1. junction between In0.375Al0.375Ga0.25As0.6875P0.3125 and gallium antimonide, strained to InP (001): ML-HSE06 with spin–orbit coupling (remark: this method failed a lab check) band offset VBM(In0.375Al0.375Ga0.25As0.6875P0.3125) − VBM(GaSb) -1.06 eV
2. Sm2TlH2(105) surface [I4/mmm]: ML-r²SCAN work function φ 3.30 eV
3. K5AlO4 [Pbca]: ML-r²SCANh static k value 7.8
4. AgCuBr2(001) surface [P-4m2], from the bulk band edges: ML-r²SCAN ionization potential (IP) 5.25 eV
5. amorphous zirconium-boron-nitrogen (11 at.% Zr, 16 at.% B and 73 at.% N): ML-r²SCAN (remark: a learned potential made the glass; the modulus is about 15% above a fully relaxed glass's) Young's modulus of elasticity 91 GPa
6. In0.5Al0.5As0.375P0.625/In0.1875Al0.8125P on GaAs(001): ML-HSE06 with spin–orbit coupling (remark: this method failed a lab check) band offset VBM(In0.5Al0.5As0.375P0.625) − VBM(In0.1875Al0.8125P) 0.36 eV
7. Li in the Ir matrix (T = 800 K): ML-r²SCAN intergranular segregation free energy -0.35 eV
8. cesium fluoride (110)/zinc fluoride (100): ML-r²SCAN+rVV10 with HSE06 band edges band offset VBM(CsF) − VBM(ZnF2) 1.76 eV
9. Mg2Pd3Ti2O12 [C2/m]: ML-r²SCAN+U hole effective mass mh* 3.4 m0
10. CaHfO3/SrSnO3 on SrTiO3(001): an ML model of a dielectric-dependent hybrid with spin–orbit coupling (remark: this method failed a lab check) band offset CBM(SrSnO3) − CBM(CaHfO3) -2.47 eV
11. Sr2AlNbO6 [C2/m]: ML-r²SCAN hole effective mass mh* 1.77 m0
12. YAg3Sc2Se6 [C2/m], C-on-Se substitution: ML-r²SCAN with HSE06 band edges (remark: further charges may be stable) (0/-) defect level above the top of the valence band 0.29 eV